Estimates for ideal, clean interfaces

Formula; Method; Work of separation [J/m²]
film of NdPt2(110) (Fd-3m) on YGe(010) (Cmcm); surrogate r2SCAN+rVV10; 2.9